tetragonal La<sub>5</sub>Co<sub>2</sub>Pt(111) in I4/mcm by ML-DFT-r2SCAN -> r2SCAN-calculated hydrogen adsorption energy ΔE_H -0.9 eV
CoO in Fm-3m, (111) surface by ML-RPBE -> E<sub>ads</sub>(O) from RPBE 1.0 eV
hexagonal CuZnAs(11-21) in P6<sub>3</sub>mc by ML-DFT-r2SCAN -> r2SCAN-calculated hydrogen adsorption energy ΔE_H -0.1 eV
tetragonal Ti<sub>5</sub>Si<sub>2</sub>As(213) in I4/mcm by ML-RPBE -> E<sub>ads</sub>(O) from RPBE -3.1 eV
orthorhombic Y<sub>9</sub>Ti<sub>7</sub>CuRe<sub>14</sub>(001) in Pmma by ML-DFT-r2SCAN -> CO adsorption energy using the regularized-restored SCAN (r²SCAN) functional -2.8 eV
cubic TaB(111) in Fm-3m by an ML model of the study of adsorption in HSE06+D4 (starting from r2SCAN's structures) -> H adsorption energy (HSE06+D4) -1.3 eV
NiZnP in F-43m, (110) surface by an ML model of the study of adsorption in HSE06+D4 (starting from r2SCAN's structures) -> H adsorption energy (HSE06+D4) -0.5 eV
Mn3Rh8 in C2/m, (113) surface by ML-DFT-r2SCAN -> r2SCAN-calculated nitrogen adsorption energy ΔE_N -0.8 eV
tetragonal SrCo<sub>2</sub>P<sub>2</sub>(105) in I4/mmm by ML-RPBE -> ΔE<sub>ads</sub>(OH) at the RPBE level -1.2 eV
orthorhombic V<sub>9</sub>Ni<sub>6</sub>Sb<sub>3</sub>Pd<sub>2</sub>(001) in Pmm2 by ML-RPBE -> E<sub>ads</sub>(H) from RPBE -0.1 eV
tetragonal YPt<sub>2</sub>Cu(112) in P4/mmm by an ML model of the study of adsorption in HSE06 (starting from r2SCAN's structures) -> E<sub>ads</sub>(Cl) from HSE06 -1.9 eV
trigonal Pd<sub>2</sub>InS<sub>3</sub>(0001) in P-3m1 by ML-DFT-r2SCAN -> r2SCAN-calculated oxygen adsorption energy ΔE_O 1.6 eV